Machine-learning estimates, not calculations

surrogate r2SCAN+rVV10 run on P-3m1 SiTe2(10-10) on F-43m ZnS(111)A (remark: this method failed a lab check: work of separation) finished: work of separation = 0.8 J/m²
surrogate r2SCAN+rVV10 run on B2 HoMg (110) covered by cubic CoSi2 (111) finished: work of separation = 3.1 J/m²
surrogate r2SCAN+rVV10 run on tetragonal Ti5Si4 (101) covered by B27-TiB (001) finished: work of separation = 4.5 J/m²
surrogate r2SCAN+rVV10 run on trigonal TiS2 (0001) covered by tetragonal Cu2HgSiTe4 (001) finished: work of separation = 0.4 J/m²